Estimated by a model fitted to DFT

| crystal | method | work of separation [J/m²] |
|---|---|---|
| Fm-3m Th(111) on Cmcm TiSi2(021) | ML-r²SCAN+rVV10 | 2.85 |